Estimates, from a fitted model

compound | ML-estimated electronic dielectric constant
Hf0.6Y0.4O1.9 4.15
Ca2Mn3GeO10 4.70
P2W6O21 4.97
Na3SiSe3 4.30
Tb4SiTl2Se9 7.5
BaNaAs 8.2
FNZr 5.2
As0.5BP0.5 8.7
BaCaZnAs2 9.2
MoO2.85S0.15 5.2
Y6S4FN3 5.6
Sr2Cu0.85Mn0.15F2O2 (space group I4/mmm) 3.96
ZnMoS4 6.1
Ag6CO4(TeO4) 4.79
K2HgTe2 5.3
K4Pd2S5Hg 5.2
MnGeF6 2.04
CZn2 9.7
LaAlPd2O7 6.3
H2PCl7 2.88
Fe0.82Cu0.18Cr2S4 12.2
K4Re6S13 7.6
Hf0.05Zr0.95Br2.87 (space group P63/mcm) 9.0
Mo3PSe8 12.0
Rb3BI6 3.31
Fe2S3 12.2
Ba2Cu(ClO)2 4.36
Nb0.68Mg1.32Pb1.83O6.39 4.83
Ge0.931Si0.019Se 13.3
LaPbOF3 3.56
CsAlS2 3.55